Machine-learning estimates for possibly hypothetical materials (not simulated directly).

CaBiO(SbO4) [P21/c, #14] / ML-r2SCAN+rVV10 / bulk modulus B: 71 GPa
Mo(100)–single-layer MoSe2 interface / ML-r2SCAN+rVV10 / ideal work of separation (unrelaxed): 2.01 J/m2
rutile IrO2(110) contact on cubic C(100) / ML-r2SCAN+rVV10 with HSE06 band edges (remark: this method failed a lab check) / barrier height Φ_Bn: 4.27 eV
R-3m BaTiF6(01-12) on I4/mmm Ba2HfS4(001) / ML-r2SCAN+rVV10 with HSE06 band edges / valence-band edge of BaTiF6 above that of Ba2HfS4: -4.87 eV